Estimates for ideal, clean interfaces

Within ML-r²SCAN+rVV10, Cmcm ZrGe2(021) on P42/mnm RuO2(110) is found to have a work of separation of 2.23 J/m².

Within ML-r²SCAN+rVV10, Li(110)/HfC(001) (rock salt structure) (remark: this method has passed no lab check, and failed one on pairs that react) is found to have a work of separation of 1.75 J/m².

Within ML-r²SCAN+rVV10, the TiGe₂(111)/LaInO₃(001) interface (remark: this method failed a lab check: work of separation) is found to have a work of separation of 1.43 J/m².

Within ML-r²SCAN+rVV10, the Ni₃P(101)/Mg₂Sn(110) interface (remark: this method failed a lab check: work of separation) is found to have a work of separation of 2.15 J/m².

Within ML-r²SCAN+rVV10, the hexagonal C(0001)/t-HfO₂(101) interface (remark: this method failed a lab check: work of separation) is found to have a work of separation of 0.37 J/m².

the Ti₂GaN(101̄1)/Al(100) interface was studied in ML-r²SCAN+rVV10, where its work of separation equals 2.46 J/m².

the MoSi₂(001)/MgO(100) interface was studied in ML-r²SCAN+rVV10 (remark: this method failed a lab check: work of separation), where its work of separation equals 0.81 J/m².

Within ML-r²SCAN+rVV10, the orthorhombic CaSnO₃(010)/CaZn₂As₂(101̄1) interface is found to have a work of separation of 1.38 J/m².

Within ML-r²SCAN+rVV10, the Ni(111)/BaMg₂Sb₂(0001) interface (remark: this method failed a lab check: work of separation) is found to have a work of separation of 1.95 J/m².

the orthorhombic perovskite BaTiO₃(100)/MgSb₂O₆(100) interface was studied in ML-r²SCAN+rVV10, where its work of separation equals 0.8 J/m².

the CuAlS₂(101)/CaPtF₆(011̄2) interface was studied in ML-r²SCAN+rVV10, where its work of separation equals 0.89 J/m².

the ErAuSn(110)/ZrS₂(0001) interface was studied in ML-r²SCAN+rVV10, where its work of separation equals 1.23 J/m².

the HoRh(110)/Co₂AlSi₂(112̄0) interface was studied in ML-r²SCAN+rVV10, where its work of separation equals 3.36 J/m².

Within ML-r²SCAN+rVV10, the RhSi(110)/LaTe(100) interface is found to have a work of separation of 1.85 J/m².

the Ni₂Si(101)/TlI(010) interface was studied in ML-r²SCAN+rVV10 (remark: this method failed a lab check: work of separation), where its work of separation equals 0.9 J/m².

Within ML-r²SCAN+rVV10, the Si(110)/Bi₂Al₄O₉(010) interface is found to have a work of separation of 1.38 J/m².

Within ML-r²SCAN+rVV10, RuAl(110)/Ta₂O₅(110) (B-type pentoxide structure) (remark: this method failed a lab check: a work of adhesion's change between two substrates) is found to have a work of separation of 1.35 J/m².

Within ML-r²SCAN+rVV10, Pnma PdSi(011) on R32 Ni3Se2(10-11) is found to have a work of separation of 1.46 J/m².

the FeCo(110)/BeS(110) interface was studied in ML-r²SCAN+rVV10 (remark: this method failed a lab check: work of separation), where its work of separation equals 1.52 J/m².

the Ti(101̄0)/KHgF₃(100) interface was studied in ML-r²SCAN+rVV10 (remark: this method failed a lab check: work of separation), where its work of separation equals 5.13 J/m².

P-62m CaAgAs(10-10) on Fm-3m Ar(111) was studied in ML-r²SCAN+rVV10, where its work of separation equals 0.15 J/m².

the DyH₂(110)/VRh₃(100) interface was studied in ML-r²SCAN+rVV10, where its work of separation equals 2.87 J/m².

the YAg(100)/BaS₃(001) interface was studied in ML-r²SCAN+rVV10 (remark: this method failed a lab check: work of separation), where its work of separation equals 3.97 J/m².

Within ML-r²SCAN+rVV10, the Ti₂AlC(0001)/Ru₅Si₃(100) interface is found to have a work of separation of 5.17 J/m².